Throughout this document, values are a machine-learned model's estimates of what the named functional would produce, not calculations or measurements. Some random noise has been added.

The ML-estimated HSE06 hybrid DFT trapping energy (energy released when the neutral cluster binds one more neutral interstitial) for one Mo atom in an interstitial position added to the vacancy-dopant cluster Be2V in diamond-cubic Ge (Fd-3m) is about 2.5 eV.
If ML-estimated HSE06 hybrid DFT is used for Sb on Si's site next to interstitial Ru in zinc-blende SiGe (F-43m, an ordered alloy), the resulting pairing energy (energy cost of separating the pair) for neutral defects is 0.1 eV.
Applied to the Y_Si-Hf_Si associate in zincblende SiGe (ordered alloy), ML-estimated HSE06 hybrid DFT gives the binding energy Eb for neutral pair from neutral constituents (energy released on pairing) as 1.4 eV.
For the Co–F complex (Co_{i}–F_{Ge}) in zinc-blende SiGe (ordered alloy phase), ML-estimated HSE06 hybrid DFT gives the complex binding energy for neutral pair from neutral constituents (positive means attraction) as 2.8 eV.
For the binding energy Eb (neutral pair from neutral constituents, positive = bound) for Cu on Si's site next to Cu on Si's site in zinc-blende SiGe (F-43m, an ordered alloy), the ML-estimated HSE06 hybrid DFT value is 0.5 eV.
With ML-estimated HSE06 hybrid DFT, the binding energy for neutral defects (energy cost of separating the pair) for the hafnium-yttrium pair (Hf_Ge–Y_Ge) in Ge is about 1.79 eV.
In this work, the binding energy Eb for neutral pair from neutral constituents (positive means attraction) for the Ca_Ge–Na_Ge center in zinc-blende Si0.5Ge0.5 (ordered mixed crystal) at the ML-estimated HSE06 hybrid DFT level is about 2.8 eV.
The ML-estimated HSE06 hybrid DFT prediction for the association energy (neutral defects, energy released on pairing) of Na_{i}–Fe_{Si} in Si-I is about 1.3 eV.
For Br on Ge's site next to Sr on Si's site in zinc-blende SiGe (F-43m, an ordered alloy), the binding energy of the complex for neutral defects (energy cost of separating the pair) expected from ML-estimated HSE06 hybrid DFT is 3.4 eV.
Next is one S atom in an interstitial position attached to the As3V complex in diamond cubic elemental silicon, where ML-estimated HSE06 hybrid DFT puts the interstitial detachment energy (cost of moving the added interstitial far from the cluster, all species neutral) at 2.02 eV.
Within the ML-estimated HSE06 hybrid DFT approximation, the overall cluster binding energy (all species neutral, positive when more stable than the fully separated parts) for a cluster of one Se and two B substituted next to a vacancy in Si takes the value about 3.9 eV.
Based on ML-estimated HSE06 hybrid DFT, the total binding energy (fully separated minus clustered, neutral charge states throughout) for a vacant site bordered by one S and three Zn in substitutional positions in diamond-cubic Ge (Fd-3m) is estimated at 4.8 eV.
With exchange and correlation described by ML-estimated HSE06 hybrid DFT, the binding energy Eb (isolated defects minus complex) for neutral defects for Ta on Ge's site next to interstitial Zn in zinc-blende SiGe (F-43m, an ordered alloy) is about 1.0 eV.
For W on Ge's site next to interstitial Fe in diamond-cubic Ge (Fd-3m), we find the ML-estimated HSE06 hybrid DFT E_bind (neutral defects, positive if bound) to be 2.3 eV.
Based on ML-estimated HSE06 hybrid DFT, the binding energy (positive if they attract) (between neutral defects) for Hf on Ge's site next to interstitial O in zinc-blende SiGe (F-43m, an ordered alloy) is estimated at about 2.3 eV.
For the W_i defect added to a dopant-vacancy complex of composition PV in diamond-cubic Ge (Fd-3m), the interstitial detachment energy (cost of moving the added interstitial far from the cluster, all species neutral) expected from ML-estimated HSE06 hybrid DFT is about 3.18 eV.
For the complex formed by In at the Si position and Hf at the Ge position (InSi–HfGe) in zinc-blende SiGe (No. 216, ordered alloy phase), the ML-estimated HSE06 hybrid DFT association energy for neutral defects (energy released on pairing) is -0.20 eV.
